Output of a DFT surrogate for materials that may not exist (not calculations):

La3ScO6 (R-3), neutral La vacancy, lanthanum-rich environment by ML-r2SCAN -> formation energy 12.50 eV
CrSi2(10-10) covered by WC(10-10) by ML-r2SCAN+rVV10 with HSE06 band edges (remark: this method failed a lab check) -> electron barrier height 1.01 eV
Hf2SnO5 (Pnma) by ML-r2SCAN+rVV10 -> average electron effective mass 0.83 m0
TiRe on GaN(10-10) by ML-r2SCAN -> interfacial energy γ 0.98 J/m2
Zr5FeZn4 (P4/mmm) by ML-r2SCAN -> modulus of rigidity (G) 44.1 GPa
Os(0001) on YAlO3(010) (orthorhombic perovskite structure) by ML-r2SCAN+rVV10 with HSE06 band edges -> electron barrier height 4.08 eV
TiTe2/h-BN monolayer junction by ML-r2SCAN+rVV10 -> rigid work of separation 0.25 J/m2
K2LiUSe4 (P2/m) by ML-r2SCAN -> bulk modulus B 27.9 GPa